Neural-network predictions for materials that may not exist (not first-principles results):

We ran ML-r²SCAN+rVV10 with HSE06 band edges on I4₁/a CaMoO₄ (001) covered by P3₁21 Te (101̄0) and found that its valence band step from CaMoO₄ to Te is 3.67 eV.

When melt-quenched amorphous Hf-Zr-Ge-O (cation ratio Hf:Zr:Ge = 59:29:12) is calculated with ML-r²SCAN+rVV10 (remark: a learned potential made the glass), the Young's modulus is 137 GPa.